Surrogate-model predictions

Compound  Method  Remark  Result
Fm-3m Au(100) on P42/mnm MgSb2O6(100)  ML-estimated r²SCAN+rVV10  this method failed a lab check: work of separation  separation work 0.82 J/m2
bcc W(100) on hexagonal MgTe(101̄0)  ML-estimated r²SCAN+rVV10  this method failed a lab check: work of separation  separation work 1.7 J/m2
Heusler Co₂MnSn(110) on C15 NdMg₂(110)  ML-estimated r²SCAN+rVV10  -  separation work 2.64 J/m2
Fm-3m YSb(100) on I-42m Zr3GeO8(001)  ML-estimated r²SCAN+rVV10  this method failed a lab check: work of separation  separation work 1.11 J/m2
bcc V(111) on fluorite-type NiSi₂(111)  ML-estimated r²SCAN+rVV10  -  separation work 4.35 J/m2
Heusler Co₂MnSn(111) on hexagonal CdSe(101̄0)  ML-estimated r²SCAN+rVV10  this method failed a lab check: work of separation  separation work 1.86 J/m2
cubic Ta₃Al₂C(100) on bcc Ra(100)  ML-estimated r²SCAN+rVV10  -  separation work 1.71 J/m2
Fm-3m SnTe(100) on R-3m YOF(0001)  ML-estimated r²SCAN+rVV10  -  separation work 0.28 J/m2
Fm-3m SrO(100) on Pnma YScO3(110)  ML-estimated r²SCAN+rVV10  -  separation work 0.83 J/m2
orthorhombic Ag₃Sn(100) on fcc Th(111)  ML-estimated r²SCAN+rVV10  -  separation work 2.32 J/m2
rhombohedral YOF(011̄2) on cubic CdTe(110)  ML-estimated r²SCAN+rVV10  -  separation work 0.4 J/m2
cubic Pd₁₆S₇(110) on tetragonal BPO₄(100)  ML-estimated r²SCAN+rVV10  this method failed a lab check: work of separation  separation work 0.56 J/m2
orthorhombic LaRh(010) on tetragonal PbTiO₃(100)  ML-estimated r²SCAN+rVV10  this method failed a lab check: work of separation  separation work 2.75 J/m2
tetragonal Hf₂Ge(101) on tetragonal Bi₂O₂Se(112)  ML-estimated r²SCAN+rVV10  this method failed a lab check: work of separation  separation work 2.1 J/m2
orthorhombic TaVO₅(100) on orthorhombic GeS(100)  ML-estimated r²SCAN+rVV10  -  separation work 0.18 J/m2
tetragonal YSi₂(101) on tetragonal AuI(001)  ML-estimated r²SCAN+rVV10  this method failed a lab check: work of separation  separation work 0.89 J/m2
monoclinic Ni₅Ge₃(110) on fcc Ni(100)  ML-estimated r²SCAN+rVV10  -  separation work 3.77 J/m2
cubic BaMoO₃(100) on hexagonal VB₂(101̄2)  ML-estimated r²SCAN+rVV10  -  separation work 3.86 J/m2
Cmcm ScGe(010) on F-43m CdTe(110)  ML-estimated r²SCAN+rVV10  this method failed a lab check: work of separation  separation work 0.82 J/m2
trigonal Rb₂PtC₂(101̄0) on monoclinic HfSe₃(001)  ML-estimated r²SCAN+rVV10  -  separation work 0.37 J/m2
Fm-3m ThN(100) on P63/mmc Sr(0001)  ML-estimated r²SCAN+rVV10  -  separation work 1.02 J/m2
trigonal SiTe₂(011̄1) on cubic BP(110)  ML-estimated r²SCAN+rVV10  this method failed a lab check: work of separation  separation work 0.88 J/m2
K(110)/ReB₂(112̄0) (rhenium diboride structure) interface  ML-estimated r²SCAN+rVV10  this method has passed no lab check, and failed one on pairs that react  ideal work of separation (W_sep) 1.44 J/m2
hexagonal Ta₂GaC(0001) on orthorhombic Sr₃P₄(100)  ML-estimated r²SCAN+rVV10  this method failed a lab check: work of separation  separation work 3.26 J/m2